Estimated by a model fitted to DFT

compound; theory; remark; ideal work of separation [J/m²]
3C-Ag(100) grown on cubic Sr3SnO(110); surrogate r²SCAN+rVV10; -; 1.1
Ce(111) on HfO2(001) (tetragonal zirconia structure); surrogate r²SCAN+rVV10; this method failed a lab check: a work of adhesion's change between two substrates; 1.91
cubic TbHg(100) grown on cubic lanthanum monoselenide (100); surrogate r²SCAN+rVV10; -; 1.33
pyrite-type palladium diarsenide (110) grown on orthorhombic tungsten ditelluride (001); surrogate r²SCAN+rVV10; -; 0.56